Estimated by a model fitted to DFT

According to ML-estimated r2SCAN+rVV10, Ag (100) (Fm-3m) deposited on TlInTe2 (110) (I4/mcm) (remark: this method failed a lab check: work of separation) has an interface separation energy of 1.1 J m-2. According to ML-estimated r2SCAN+rVV10, Pnnm PtGe2(101) on Fm-3m BaO(100) (remark: this method failed a lab check: work of separation) has an interface separation energy of 1.1 J m-2. According to ML-estimated r2SCAN+rVV10, ScSb (100) (Fm-3m) deposited on CaBr2 (100) (Pnnm) (remark: this method failed a lab check: work of separation) has an interface separation energy of 0.5 J m-2. According to ML-estimated r2SCAN+rVV10, Zr3Al3C5 (0001) (P63/mmc) deposited on Ba3As2O8 (0001) (R-3m) (remark: this method failed a lab check: work of separation) has an interface separation energy of 0.8 J m-2. According to ML-estimated r2SCAN+rVV10, LiTl (100) (Pm-3m) deposited on Xe (100) (Fm-3m) (remark: this method failed a lab check: work of separation) has an interface separation energy of 0.2 J m-2. At the ML-estimated r2SCAN+rVV10 level, NbO (100) (Pm-3m) deposited on LaSb (100) (Fm-3m) shows an interface separation energy of 1.6 J m-2. According to ML-estimated r2SCAN+rVV10, Ti2C (100) (Fd-3m) deposited on BiOF (001) (P4/nmm) (remark: this method failed a lab check: work of separation) has an interface separation energy of 2.2 J m-2. At the ML-estimated r2SCAN+rVV10 level, Cr(110) on Zr-ended SrZrO3(010) (orthorhombic perovskite structure) (remark: this method failed a lab check: a work of adhesion's change between two substrates) shows a work of interfacial separation per unit area of 1.7 J m-2.